Al0.4375In0.5625As/InP interface grown on GaAs(110)
functional: ML-HSE06 with spin–orbit coupling
remark: this method failed a lab check
hole barrier from the first layer into the second: 0.25 eV